Values estimated by a neural network for materials that may not exist (not simulated directly):

Within ML-r2SCAN + spin-orbit coupling, orthorhombic BaSrMgP₂ [Cmc2₁, No. 36] is found to have a valence spin splitting coefficient α of 0.2457 eV Å.

Within ML-r2SCAN + spin-orbit coupling, triclinic C₁₄H₁₀Ta₄O₃ [P1̄, No. 2] is found to have a valence spin splitting coefficient α of 0.0000 eV Å.

Within ML-r2SCAN + spin-orbit coupling, triclinic C₁₄H₁₀ClPO₆ [P1̄, No. 2] is found to have a valence spin splitting coefficient α of 0.0000 eV Å.

Within ML-r2SCAN + spin-orbit coupling, triclinic K₆B₂Te₃Se₃ [P1̄, No. 2] is found to have a valence spin splitting coefficient α of 0.0000 eV Å.

C12H5N5O2S6 [P-1] was studied in ML-r2SCAN + spin-orbit coupling, where its valence spin splitting coefficient α equals 0.0000 eV Å.

monoclinic HfThCu₂Hg₂O₈ [C2/m, No. 12] was studied in ML-r2SCAN + spin-orbit coupling, where its valence spin splitting coefficient α equals 0.0000 eV Å.

Within ML-r2SCAN + spin-orbit coupling, monoclinic Ca₅GeBr₁₂ [C2/m, No. 12] is found to have a valence spin splitting coefficient α of 0.0000 eV Å.

Within ML-r2SCAN + spin-orbit coupling, pyrochlore aluminum trifluoride is found to have a valence spin splitting coefficient α of 0.0000 eV Å.

trigonal Cd₃Hf₂TiO₉ [P3̄m1, No. 164] was studied in ML-r2SCAN + spin-orbit coupling, where its valence spin splitting coefficient α equals 0.0000 eV Å.

Within ML-r2SCAN + spin-orbit coupling, monoclinic K₂HgTe [Cc, No. 9] is found to have a valence spin splitting coefficient α of 0.2814 eV Å.

Within ML-r2SCAN + spin-orbit coupling, orthorhombic MgH₃Br₂N₂F₃ [Pna2₁, No. 33] is found to have a valence spin splitting coefficient α of 0.0923 eV Å.

CsKIn2Cl4 [P2/m] was studied in ML-r2SCAN + spin-orbit coupling, where its valence spin splitting coefficient α equals 0.0000 eV Å.

Within ML-r2SCAN + spin-orbit coupling, monoclinic Pb₈S₁₁ [C2, No. 5] is found to have a valence spin splitting coefficient α of 0.1560 eV Å.

Within ML-r2SCAN + spin-orbit coupling, monoclinic Ti₆P₇H₈S₃O₁₃ [P2₁/c, No. 14] is found to have a valence spin splitting coefficient α of 0.0000 eV Å.

triclinic HI₂N₂O₉F₃ [P1, No. 1] was studied in ML-r2SCAN + spin-orbit coupling, where its valence spin splitting coefficient α equals 0.0987 eV Å.

Within ML-r2SCAN + spin-orbit coupling, tetragonal RbSr₂Tl₅AgI₅Br₆ [I4/mmm, No. 139] is found to have a valence spin splitting coefficient α of 0.0000 eV Å.